Predictions of a model fitted to DFT for materials that may not exist.

[ML-r2SCAN] Y in Ir at 900 K: grain boundary segregation free energy = -1.43 eV
[ML-r2SCAN] (1 0 -1)-oriented Ca4NiPt surface [C2/c]: surface energy σ = 0.60 J m⁻²
[ML-r2SCAN] Ge3Ir2C5 [Immm]: bulk resistivity at room temperature = 24.0 micro-ohm cm
[ML-r²SCAN+rVV10 with HSE06 band edges] I41/amd Sn(110) on P63mc CuI(10-10) (remark: this method failed a lab check): n-SBH = 1.94 eV